Learned estimates of DFT results for materials that may not exist (not simulated directly)

ML-r2SCAN meta-GGA gives tetragonal Bi3Pd12Ti (space group P4/mmm) a reflectance (450 nm) of 61.7 %.